Surrogate-model predictions for real and hypothetical materials (not calculations).

compound; space group; system; functional; energy to exchange two nearby atoms [eV]
BaGa₂; P6/mmm, no. 191; Ga_Ba–Ba_Ga double antisite, charge: 0; ML-r²SCAN; 4.40
Tb₄Fe₃B₆; C2/m, no. 12; B_Tb–Tb_B double antisite, charge: 0; ML-r²SCAN; 5.12
Zr3SiO8; I-42m; Si and Zr on each other's sites, charge: 0; ML-r²SCAN; 1.98
K₂AuPO₄; P2₁/m, no. 11; K_P–P_K double antisite, charge: 0; ML-r²SCAN; 6.32